crystal & symmetry & theory & result \\
\hline
CuCrIrO$_6$ & Cc, No. 9 & ML-HSE06, on the structure from r²SCAN+U & optical dielectric constant 11.2 \\
Cd$_5$Zn$_7$Se$_8$S$_4$ & P1, No. 1 & ML-hybrid DFT (HSE06) & optical dielectric constant 5.78 \\
MoO$_4$ & P1, No. 1 & ML-DFT (r2SCAN) & optical dielectric constant calculated with r2SCAN 4.21 \\
C$_{16}$H$_{22}$O$_2$ & P$\bar{1}$, No. 2 & ML-DFT (r2SCAN) & optical dielectric constant 2.74 \\
W$_3$S$_2$Se$_4$ & P$\bar{6}$m2, No. 187 & ML-hybrid DFT (HSE06) & optical dielectric constant 10.6 \\
Sr3Mo2Si3O12 & Ia-3d & ML-PBEsol+U & optical dielectric constant 3.72 \\
AgCrTiS$_4$ & I2$_1$2$_1$2$_1$, No. 24 & ML-hybrid DFT (HSE06) & optical dielectric constant 10.8 \\
CrSb$_2$O$_6$ & C2/c, No. 15 & ML-hybrid DFT (HSE06) & optical dielectric constant 4.49 \\
RbVOF$_3$ & Pbam, No. 55 & ML-hybrid DFT (HSE06) & optical dielectric constant 2.37 \\
Mg$_5$Zn$_2$O$_7$ & C2/m, No. 12 & ML-hybrid DFT (HSE06) & optical dielectric constant 3.31 \\
Ba2GaO3Br & P21 & ML-DFT (r2SCAN) & optical dielectric constant 3.50 \\
BaZnO2 & Cmcm & ML-DFT (r2SCAN) & optical dielectric constant 4.06 \\